# Predictions of a model fitted to DFT for known or invented materials

Calculations on amorphous Si0.89B0.11O0.78N0.78 with ML-r²SCAN (remark: a learned potential made the glass) yield a static dielectric constant ε0 of 5.86.
Calculations on amorphous In62Se31S7 with ML-r²SCAN (remark: a learned potential made the glass) yield a static dielectric constant ε0 of 28.5.
With ML-r²SCAN, we obtain for amorphous Sn28Se72 (at.%) (remark: a learned potential made the glass) a static dielectric constant ε0 of 14.2.
With ML-r²SCAN, we obtain for amorphous Hf56Mg37Al7 oxynitride with 43% N (remark: a learned potential made the glass) a static dielectric constant ε0 of 18.5.
Calculations on amorphous Si47Na38Al15 oxide with ML-r²SCAN (remark: a learned potential made the glass) yield a static dielectric constant ε0 of 5.88.
With ML-r²SCAN, we obtain for amorphous As49Ge26Se25 (remark: a learned potential made the glass) a static dielectric constant ε0 of 15.6.
With ML-r²SCAN, we obtain for amorphous Al60B40 oxynitride with 47% N (remark: a learned potential made the glass) a static dielectric constant ε0 of 7.8.
Calculations on amorphous As51Na25B24 oxide with ML-r²SCAN (remark: a learned potential made the glass) yield a static dielectric constant ε0 of 7.18.